The following values are all machine-learning estimates of the named functional's results, rather than calculations or measurements. Some random noise has been added.

With estimated HSE06 hybrid DFT, the binding energy E<sub>b</sub> (positive means attraction) for neutral defects for a Li–B defect pair (Li<sub>i</sub>–B<sub>Ga</sub>) in monoclinic InGaZnO<sub>4</sub> (#10, alloy with ordered site occupancy) is about 1.9 eV.
The estimated HSE06 hybrid DFT number for the binding energy Eb (neutral pair from neutral constituents, positive if bound) of Ag on Si's site next to Au on Ge's site in zinc-blende SiGe (F-43m, an ordered alloy) is 0.9 eV.
For silver (001) on bixbyite-type scandium oxide (110) with a sheet density of 2.2e14 N atoms per cm² trapped beneath the film (remark: not checked against measurements), estimated r2SCAN meta-GGA gives the relaxed adhesion energy (work per area to split the interface, minimized over which surface keeps the impurity) as about 0.50 J m⁻².
Next is the complex formed by Zr substituting for Si and a S interstitial defect in quartz (SiO2) (P3_221), where estimated HSE06 hybrid DFT puts the binding energy E_b for neutral pair from neutral constituents (energy released on pairing) at 1.4 eV.
For the dopant segregation energy (best interface site relative to the semiconductor interior, negative if the interface is preferred) of N on a host lattice site at the interface of ditantalum silicide (CuAl2 type) on SiGe (001) (remark: an idealized interface), estimated r2SCAN meta-GGA yields -2.94 eV.
The value we adopt for the estimated HSE06 hybrid DFT binding energy (positive means attraction) for neutral defects of the complex formed by a H substitutional and Cl in an interstitial position (H(Ge)–Cl(i)) in diamond-cubic Ge is 2.4 eV.
